Please note that all values here are machine-learned estimates of the indicated method's results, not actual calculations or measurements. Some random noise has been added.

Going by surrogate HSE06, the neutral-pair binding energy (positive when the pair is more stable than its separate neutral parts) for one Ni atom in an interstitial position and the Y_Si substitutional defect side by side in SiGe, ordered as zinc blende (the real alloy is random) should be 1.7 eV.
Going by surrogate HSE06, the defect-pair binding energy (all species neutral, positive for attraction) for the Br_F substitutional defect as a nearest neighbour of one C atom in an interstitial position in CaF2 (Fm-3m) should be 0.1 eV.
If you need the interfacial work of separation (both surfaces relaxed, impurity retained by the one that binds it more strongly) for the interface between TiN(001) and CrB-type VB(101) containing N at a dose of 4.4e14 cm^-2 (remark: not checked against measurements), surrogate r2SCAN gives 2.0 J/m².
The surrogate HSE06 value of the defect-pair binding energy (all species neutral, positive for attraction) for the Cu_i defect as a nearest neighbour of the Cu_i defect in SiO2 (P3221) is 0.71 eV.
When the nearest-neighbour pair of W on the Ti sublattice and an interstitial Sc atom in TiO2 (I41/amd) (remark: all defects neutral) is treated with surrogate HSE06, the binding energy is 1.8 eV.
The surrogate r2SCAN number for the segregation energy (minimum dopant energy over interface sites minus its energy within the semiconductor) of the N-on-Ge substitution at an interface site in the Os/Ge(001) stack (remark: an idealized interface) is -1.9 eV.
The surrogate HSE06 prediction for the binding energy of a single Si atom replacing Zn as a nearest neighbour of the V_Zn defect in wurtzite ZnO (remark: all defects neutral) is about 4.2 eV.
Within surrogate r2SCAN+rVV10, the relaxed work of separation for an overlayer of Ir(111) on HfO2(101) (tetragonal zirconia structure) with a sheet density of 8.9e14 F atoms per cm² at the buried interface (remark: this method failed a lab check: a work of adhesion's change between two substrates) comes to 2.0 J/m2.
Note that the surrogate HSE06 interstitial-to-cluster binding energy for an extra Mn atom between lattice sites bound to the Sn3V cluster in silicon (remark: all defects neutral) is about 2.3 eV.
The surrogate HSE06 value of the neutral-state binding energy for a complex of substitutional vanadium on the Si site and substitutional Cu at nearest-neighbour separation in silicon is about 2.0 eV.
For Pd(001) on C-ended WC(0001) (tungsten carbide structure) with Al at a dose of 8.0e14 cm^-2 trapped beneath the film (remark: this method has passed no lab check, and failed one on pairs that react), the relaxed interfacial work of separation expected from surrogate r2SCAN+rVV10 is 2.8 J/m2.
We consider P on the Si sublattice at the PtGe/Si(111) interface (remark: an idealized interface), for which the surrogate r2SCAN bulk-to-interface segregation energy is -0.8 eV.
